Surrogate-model predictions

Compound  Theory  Remark  Work of separation [J/m²]
film of Pb(100) on AlAs(100)  ML-predicted r2SCAN+rVV10  this method failed a lab check: work of separation  0.91
film of Hf2Ge(112) on Nb2GaC(0001)  ML-predicted r2SCAN+rVV10  -  4.34
film of TaNi2(112) on AgAlTe2(110)  ML-predicted r2SCAN+rVV10  this method failed a lab check: work of separation  2.3
film of PtCoO2(0001) on HfSi(001)  ML-predicted r2SCAN+rVV10  -  5.4